According to ML-r²SCAN+rVV10, cubic Nd3Ga3Bi4 (space group I-43d) has a vib. free energy (100 K) of 10.4 meV per atom.
According to ML-r²SCAN, rhombohedral CaBi2HfO6 (space group R3) has a vib. free energy (100 K) of 48.8 meV per atom.